| formula | space group | case | functional | remark | result |
|---|---|---|---|---|---|
| K2Te5 | C2/m | interstitial H | an ML model of the study of a defect (r2SCAN, against HSE06's band edges) | further charges may be stable | ΔHf of the defect at EF = E_VBM + Eg/2 in its most favorable growth limit 1.48 eV |
| monoclinic AlBiTe₃ | P2₁/m, #11 | C interstitial (Cᵢ) | an ML model of the study of a defect (r2SCAN+rVV10, against HSE06's band edges) | further charges may be stable | ΔHf of the defect at EF = E_VBM + Eg/2 in its most favorable growth limit 3.49 eV |
| cubic OZn | Fm3̄m, #225 | H interstitial (Hᵢ) | an ML model of the study of a defect (r2SCAN, against HSE06's band edges) | further charges may be stable | ΔHf of the defect at EF = E_VBM + Eg/2 in its most favorable growth limit 0.83 eV |
| hexagonal H₃LaS₃ | P6₃/m, #176 | vacancy on the La sublattice (VLa), in the growth that favours it most | ML-r2SCAN with HSE06 band edges | further charges may be stable | energy of defect formation with the Fermi level at the gap centre 1.90 eV |
| orthorhombic Be₃Te₄Zn | Pmn2₁, #31 | H interstitial (Hᵢ) | an ML model of the study of a defect (r2SCAN, against HSE06's band edges) | further charges may be stable | ΔHf of the defect at EF = E_VBM + Eg/2 in its most favorable growth limit 1.52 eV |
| tetragonal As₈Ba₆Nb₄O₄₁V₂ | P4/n, #85 | interstitial Nb (Nbᵢ), in the growth that favours it most | ML-r2SCAN with HSE06 band edges | further charges may be stable | energy of defect formation with the Fermi level at the gap centre 3.15 eV |
| BiMnVO5 | P21/c | Al on Mn's site, in the growth that favours it most | ML-r2SCAN with HSE06 band edges | further charges may be stable | energy of defect formation with the Fermi level at the gap centre 0.56 eV |
| orthorhombic MgO₅Se₂ | Pbcn, #60 | N on the O site (NO), in the growth that favours it most | ML-r2SCAN with HSE06 band edges | further charges may be stable | energy of defect formation with the Fermi level at the gap centre 3.02 eV |
| Mg2SiO4 | Pnma | Tl on Mg's site | an ML model of the study of a defect (r2SCAN, against HSE06's band edges) | further charges may be stable | ΔHf of the defect at EF = E_VBM + Eg/2 in its most favorable growth limit 1.65 eV |
| monoclinic NbO₄Y | C2/c, #15 | Cl on the O site (ClO) | an ML model of the study of a defect (r2SCAN, against HSE06's band edges) | further charges may be stable | ΔHf of the defect at EF = E_VBM + Eg/2 in its most favorable growth limit 1.30 eV |
| monoclinic BaMg₂O₄ | C2/m, #12 | vacancy on the Mg sublattice (VMg), in the growth that favours it most | ML-r2SCAN with HSE06 band edges | further charges may be stable | energy of defect formation with the Fermi level at the gap centre 0.47 eV |
| rhombohedral Lu₂O₃ | R3̄, #148 | Te interstitial (Teᵢ) | an ML model of the study of a defect (r2SCAN+rVV10, against HSE06's band edges) | further charges may be stable | ΔHf of the defect at EF = E_VBM + Eg/2 in its most favorable growth limit 4.99 eV |
| BaCa2Si3O9 | P-1 | Sr on Ca's site, in the growth that favours it most | ML-r2SCAN with HSE06 band edges | further charges may be stable | energy of defect formation with the Fermi level at the gap centre 0.11 eV |
| KRbSrCdCl3F3 | P-1 | In on Cd's site | an ML model of the study of a defect (r2SCAN, against HSE06's band edges, with one trapped carrier's self-interaction removed) | further charges may be stable | ΔHf of the defect at EF = E_VBM + Eg/2 in its most favorable growth limit -0.25 eV |
| Ca3PbS4 | P21/m | Ca vacancy, in the growth that favours it most | ML-r2SCAN+rVV10 with HSE06 band edges | further charges may be stable | energy of defect formation with the Fermi level at the gap centre -0.14 eV |
| cubic ordered In₀.₁₂₅Ga₀.₈₇₅As | F4̄3m, #216 | As-on-Ga antisite (AsGa), in the growth that favours it most | ML-r2SCAN with HSE06 band edges | further charges may be stable | energy of defect formation with the Fermi level at the gap centre 1.34 eV |